# Values estimated by a neural network for possibly hypothetical materials (not simulated directly)

When Lu_i in rhombohedral Lu3ScO6 [R-3, rhombohedral] is calculated with ML-hybrid DFT (HSE06) (remark: further charges may be stable), the trap depth E_c − E_t (0/-) is 0.23 eV.